{"formula": "NbRhAl2", "sg": "P4/mmm, no. 123", "xc": "ML-r2SCAN meta-GGA", "lowest volume plasmon energy Ep [eV]": 19.6}
{"formula": "Sr2Pd3Si5", "sg": "Ibam", "xc": "ML-r2SCAN meta-GGA", "lowest volume plasmon energy Ep [eV]": 15.2}
{"formula": "LaCu2Sn", "sg": "P4/mmm, no. 123", "xc": "ML-r2SCAN meta-GGA", "lowest volume plasmon energy Ep [eV]": 12.8}
{"formula": "Sr4In3Ag9", "sg": "I4/mmm, no. 139", "xc": "ML-r2SCAN meta-GGA", "lowest volume plasmon energy Ep [eV]": 8.7}
{"formula": "Ca2Fe5In", "sg": "Cmcm, no. 63", "xc": "ML-r2SCAN meta-GGA", "lowest volume plasmon energy Ep [eV]": 11.9}
{"formula": "Sc2InCu8Ag", "sg": "R32, no. 155", "xc": "ML-r2SCAN meta-GGA", "lowest volume plasmon energy Ep [eV]": 11.6}
{"formula": "Mg5In2Sn2", "sg": "C2/m, no. 12", "xc": "ML-r2SCAN meta-GGA", "lowest volume plasmon energy Ep [eV]": 12.0}
{"formula": "Ba6PdN", "sg": "C2/m, no. 12", "xc": "ML-r2SCAN+rVV10", "lowest volume plasmon energy Ep [eV]": 6.4}
{"formula": "La2Hf3Cr2Ga7Ir4", "sg": "P63/mcm, no. 193", "xc": "ML-r2SCAN meta-GGA", "lowest volume plasmon energy Ep [eV]": 15.5}
{"formula": "ScNi3Au9", "sg": "C2/m, no. 12", "xc": "ML-r2SCAN meta-GGA", "lowest volume plasmon energy Ep [eV]": 12.7}
{"formula": "PdAu3Zn6", "sg": "P21/m, no. 11", "xc": "ML-r2SCAN meta-GGA", "lowest volume plasmon energy Ep [eV]": 11.5}
{"formula": "CuNi5Se8", "sg": "F-43m, no. 216", "xc": "ML-r2SCAN meta-GGA", "lowest volume plasmon energy Ep [eV]": 20.0}
{"formula": "Pd2PtAl6", "sg": "P3m1, no. 156", "xc": "ML-r2SCAN meta-GGA", "lowest volume plasmon energy Ep [eV]": 16.7}
{"formula": "CaRhPt", "sg": "Imma, no. 74", "xc": "ML-r2SCAN meta-GGA", "lowest volume plasmon energy Ep [eV]": 10.5}
{"formula": "Ti5Cd4", "sg": "P63/mcm, no. 193", "xc": "ML-r2SCAN meta-GGA", "lowest volume plasmon energy Ep [eV]": 12.5}
{"formula": "Ca2YAg2", "sg": "P4/mbm, no. 127", "xc": "ML-r2SCAN meta-GGA", "lowest volume plasmon energy Ep [eV]": 9.3}
{"formula": "Zr2Pd9Cu", "sg": "P4/mmm, no. 123", "xc": "ML-r2SCAN meta-GGA", "lowest volume plasmon energy Ep [eV]": 8.8}
{"formula": "Yb2La4Pt3N2", "sg": "I4/mmm, no. 139", "xc": "ML-r2SCAN+rVV10", "lowest volume plasmon energy Ep [eV]": 11.1}
{"formula": "IrPdIn2", "sg": "P4/mmm, no. 123", "xc": "ML-r2SCAN meta-GGA", "lowest volume plasmon energy Ep [eV]": 12.9}
{"formula": "Sc12Te3As2P4S3", "sg": "I-4m2, no. 119", "xc": "ML-r2SCAN meta-GGA", "lowest volume plasmon energy Ep [eV]": 18.1}
{"formula": "Au4AlSn5", "sg": "C2/m", "xc": "ML-r2SCAN+rVV10", "lowest volume plasmon energy Ep [eV]": 12.4}
{"formula": "Ir4Ti", "sg": "I4/m", "xc": "ML-r2SCAN meta-GGA", "lowest volume plasmon energy Ep [eV]": 14.5}
{"formula": "La6CuTe5", "sg": "C2/m", "xc": "ML-r2SCAN+rVV10", "lowest volume plasmon energy Ep [eV]": 11.7}
{"formula": "Ta3Ru4Sn", "sg": "Pmmm, no. 47", "xc": "ML-r2SCAN meta-GGA", "lowest volume plasmon energy Ep [eV]": 18.5}
{"formula": "YCuIn", "sg": "P-62m, no. 189", "xc": "ML-r2SCAN meta-GGA", "lowest volume plasmon energy Ep [eV]": 13.0}
{"formula": "Co3NiCu6", "sg": "R-3m, no. 166", "xc": "ML-r2SCAN meta-GGA", "lowest volume plasmon energy Ep [eV]": 11.1}
{"formula": "CrPd4Au3", "sg": "Pmma, no. 51", "xc": "ML-r2SCAN meta-GGA", "lowest volume plasmon energy Ep [eV]": 20.7}
{"formula": "Cu2TaF8", "sg": "P-3m1", "xc": "ML-r2SCAN+U", "lowest volume plasmon energy Ep [eV]": 1.0}
{"formula": "La2Cu4AuFe", "sg": "P-3m1, no. 164", "xc": "ML-r2SCAN meta-GGA", "lowest volume plasmon energy Ep [eV]": 11.3}
{"formula": "Pd7SnP2Te2", "sg": "Cc, no. 9", "xc": "ML-r2SCAN meta-GGA", "lowest volume plasmon energy Ep [eV]": 15.8}
{"formula": "Yb2PaMnB2Mo", "sg": "R32", "xc": "ML-r2SCAN meta-GGA", "lowest volume plasmon energy Ep [eV]": 15.4}
{"formula": "SrMnAuZn2", "sg": "I-4m2, no. 119", "xc": "ML-r2SCAN meta-GGA", "lowest volume plasmon energy Ep [eV]": 11.0}